Estimates, from a fitted model

Table. ML-estimated volume modulus [GPa].
Ba0.92Pd4Sb6.2Ge5.8: 88
ScCsGeO4: 65
LaLiO2: 101
ZrNbNiC (zirconium niobium nickel carbide): 187
V2Mn3P3O12: 107
MgGeSe3: 38.3
tantalum monosulfide (TaS): 191
SrGa2N2O7: 46.6